Approximate values: calculated results with some random noise added.

Based on approximate r2SCAN+rVV10 with HSE06 band edges, the conduction offset (film less substrate) for rhombohedral LaAlO3 (01-12) on an anti-PbCl2-type Cs2S (100) substrate is estimated at about 0.61 eV.
With exchange and correlation described by approximate DFT-r2SCAN, the segregation energy (from the interior of In0.5Ga0.5As) for substitutional B on the Ga or In site at the In0.5Ga0.5As/InP(001) heterointerface (1.43×10¹⁴/cm²) is about -0.14 eV.
Within approximate DFT-HSE06, the transition level below conduction band (-1/-3) for the hydrogen-vacancy pair (H_i–V_Hf) in monoclinic HfO2 (#14) comes to about 3.29 eV.
Based on approximate DFT-HSE06, the binding energy (positive if they attract) (between neutral defects) for the sodium-sodium pair (NaSn–NaSn) in alpha-SnO is estimated at about -0.41 eV.
Using approximate r2SCAN+rVV10, we find that the work of separation for tetragonal Ti5Si4 (001) grown on ε-Cu15Si4 (100) is 3.07 J/m².
The partition energy (inside Si0.5Ge0.5 less inside Ge) that approximate DFT-r2SCAN assigns to Cl as an interstitial at the interface of Si0.5Ge0.5 on Ge(001) (1.55×10¹⁴ per cm²) (remark: the alloy is an ordered stand-in) is about -0.2 eV.
Here the segregation energy (from the interior of Ge) for Al in place of Ge or Si at the interface of Ge on Si(110) (1.59×10¹⁴ per cm²) is given by approximate DFT-HSE06 as 0.1 eV.
For the segregation energy (from the interior of In0.25Ga0.75N) of In0.25Ga0.75N on GaN(0001) with H incorporated interstitially at the interface (2.85×10¹⁴/cm²), approximate DFT-r2SCAN yields about -0.13 eV.
Next is the chromium-gallium pair (Cr_i–Ga_Si) in diamond cubic Si, where approximate DFT-HSE06 puts the binding energy (positive if they attract) (between neutral defects) at 1.71 eV.
Checked the approximate r2SCAN+rVV10 with HSE06 band edges hole barrier from the lower sheet into the upper for the MoSi2N4/ZrSeS vdW heterojunction (remark: this method failed a lab check: barrier for holes) and got about 0.0 eV.
As for a Σ17(410) Mo grain boundary co-doped with O (interstitial, site 1) and S (substitutional, tight site), the segregation energy per defect with approximate DFT-r2SCAN comes out at -2.40 eV.
[approximate DFT-r2SCAN] The segregation energy (from the interior of AlN) for substitutional Zn on the Al or Ga site at the AlN/GaN(0001) heterointerface (2.85×10¹⁴/cm²) is -0.29 eV.
Note that the approximate DFT-HSE06 energy relative to the main interface site (in place of Ge, in the interior of Si0.75Ge0.25) for N_Ge or N_Si at the interface between Si and the Si0.75Ge0.25(001) substrate (1.66×10¹⁴/cm²) (remark: another sort of site lies lower; the alloy is an ordered stand-in; a nearly equal site gives another shift) is 0.1 eV.
